Within an ML model of a learned potential, amorphous Te-Ge-Si-As (32 at.% Ge, 12 at.% Si and 12 at.% As, balance Te) is found to have a density of 4.93 g/cc.

amorphous Si37Sr36Y27 oxide was studied in an ML model of a learned potential, where its density equals 4.02 g/cc.